Estimates for ideal, clean interfaces

ML-r²SCAN+rVV10 predicts that tetragonal Ta2Ni(101) with a cubic Nb(100) overlayer has a work per unit area to separate the interface into two free surfaces of 4.48 J m⁻².

ML-r²SCAN+rVV10 predicts that rhombohedral CuAlO2(11-20) with a hexagonal NbN(10-10) overlayer (remark: this method failed a lab check: work of separation) has a work per unit area to separate the interface into two free surfaces of 1.11 J m⁻².

ML-r²SCAN+rVV10 predicts that hexagonal Si3N4(10-10) with a cubic LiGa(111) overlayer (remark: this method failed a lab check: work of separation) has a work per unit area to separate the interface into two free surfaces of 2.34 J m⁻².

ML-r²SCAN+rVV10 predicts that R-3 CrI3(0001) on P-3m1 TiS2(0001) has a work per unit area to separate the interface into two free surfaces of 0.28 J m⁻².

ML-r²SCAN+rVV10 gives trigonal Pr2O3(0001) with a monoclinic TaSe3(001) overlayer (remark: this method failed a lab check: work of separation) a work per unit area to separate the interface into two free surfaces of 0.81 J m⁻².

ML-r²SCAN+rVV10 predicts that cubic TbHg(100) with a tetragonal Nb3Si2(111) overlayer has a work per unit area to separate the interface into two free surfaces of 3.08 J m⁻².

ML-r²SCAN+rVV10 gives cubic Rb2SnCl6(110) with a cubic Ni3Si(100) overlayer (remark: this method failed a lab check: work of separation) a work per unit area to separate the interface into two free surfaces of 1.18 J m⁻².

ML-r²SCAN+rVV10 gives tetragonal MnO2(100) with a cubic CdSe(111)A overlayer a work per unit area to separate the interface into two free surfaces of 0.75 J m⁻².

ML-r²SCAN+rVV10 gives cubic HfO2(110) with a cubic ThGe(100) overlayer (remark: this method failed a lab check: work of separation) a work per unit area to separate the interface into two free surfaces of 1.35 J m⁻².

ML-r²SCAN+rVV10 predicts that tetragonal Pd4S(100) with an orthorhombic MoP2(010) overlayer has a work per unit area to separate the interface into two free surfaces of 3.06 J m⁻².

ML-r²SCAN+rVV10 predicts that P6/mmm YCu5(0001) on Pmmn Ag3Sn(001) has a work per unit area to separate the interface into two free surfaces of 2.56 J m⁻².

ML-r²SCAN+rVV10 predicts that In(101) on PbO(001) (litharge structure) (remark: this method failed a lab check: a work of adhesion's change between two substrates) has a reversible work per unit area to separate the interface into two free surfaces of 0.39 J m⁻².

ML-r²SCAN+rVV10 gives cubic CoAl(110) with a hexagonal ScTe(10-10) overlayer a work per unit area to separate the interface into two free surfaces of 1.31 J m⁻².

ML-r²SCAN+rVV10 predicts that R-3m Bi4Se3(0001) on R-3m RbLuO2(10-14) (remark: this method failed a lab check: work of separation) has a work per unit area to separate the interface into two free surfaces of 0.42 J m⁻².

ML-r²SCAN+rVV10 predicts that Fm-3m Th(100) on Fm-3m ErSb(100) has a work per unit area to separate the interface into two free surfaces of 1.89 J m⁻².

ML-r²SCAN+rVV10 predicts that orthorhombic Ta3N5(110) with a rhombohedral SrCN2(01-12) overlayer has a work per unit area to separate the interface into two free surfaces of 1.32 J m⁻².

ML-r²SCAN+rVV10 gives rhombohedral NaScO2(0001) with a cubic Pd(111) overlayer (remark: this method failed a lab check: work of separation) a work per unit area to separate the interface into two free surfaces of 0.76 J m⁻².

ML-r²SCAN+rVV10 gives cubic PrH2(111) with a cubic VTc(110) overlayer a work per unit area to separate the interface into two free surfaces of 2.54 J m⁻².

ML-r²SCAN+rVV10 predicts that tetragonal Ga2Te5(100) with a monoclinic GeS2(001) overlayer has a work per unit area to separate the interface into two free surfaces of 0.17 J m⁻².

ML-r²SCAN+rVV10 predicts that tetragonal BaTe2(112) with a cubic Ni(100) overlayer (remark: this method failed a lab check: work of separation) has a work per unit area to separate the interface into two free surfaces of 1.78 J m⁻².

ML-r²SCAN+rVV10 gives tetragonal Zr9S2(001) with a hexagonal Hf(10-10) overlayer a work per unit area to separate the interface into two free surfaces of 3.68 J m⁻².

ML-r²SCAN+rVV10 gives Fm-3m AcH2(111) on I4/mmm MoSi2(101) a work per unit area to separate the interface into two free surfaces of 1.85 J m⁻².

ML-r²SCAN+rVV10 predicts that Y(0001) on top of scheelite-structured CaMoO4(001) (remark: this method failed a lab check: a work of adhesion's change between two substrates) has a reversible work per unit area to separate the interface into two free surfaces of 2.61 J m⁻².

ML-r²SCAN+rVV10 predicts that Fm-3m Ca(111) on Pnma BaH2(100) (remark: this method failed a lab check: work of separation) has a work per unit area to separate the interface into two free surfaces of 0.72 J m⁻².

ML-r²SCAN+rVV10 gives Fd-3m NdPt2(110) on P42/mnm MnF2(100) (remark: this method failed a lab check: work of separation) a work per unit area to separate the interface into two free surfaces of 1.73 J m⁻².

ML-r²SCAN+rVV10 gives tetragonal Ba2ZrS4(001) with a tetragonal Ti2N(110) overlayer (remark: this method failed a lab check: work of separation) a work per unit area to separate the interface into two free surfaces of 1.62 J m⁻².

ML-r²SCAN+rVV10 gives cubic Cu3TaTe4(100) with an orthorhombic Sr3As4(110) overlayer a work per unit area to separate the interface into two free surfaces of 0.91 J m⁻².

ML-r²SCAN+rVV10 gives TiO2(101) (P42/mnm) with a trigonal Ta2N(11-2-1) overlayer (remark: this method failed a lab check: work of separation) a work per unit area to separate the interface into two free surfaces of 2.85 J m⁻².

ML-r²SCAN+rVV10 gives orthorhombic SrCaSi(100) with a cubic AuZn(110) overlayer (remark: this method failed a lab check: work of separation) a work per unit area to separate the interface into two free surfaces of 1.96 J m⁻².

ML-r²SCAN+rVV10 gives tetragonal CaWO4(101) with a tetragonal In(001) overlayer (remark: this method failed a lab check: work of separation) a work per unit area to separate the interface into two free surfaces of 0.44 J m⁻².

ML-r²SCAN+rVV10 gives Fd-3m Bi2Ru2O7(111) on R-3m RbDyS2(0001) (remark: this method failed a lab check: work of separation) a work per unit area to separate the interface into two free surfaces of 0.41 J m⁻².

ML-r²SCAN+rVV10 predicts that Fd-3m Si(100) on Pm-3m RbCaF3(100) has a work per unit area to separate the interface into two free surfaces of 0.58 J m⁻².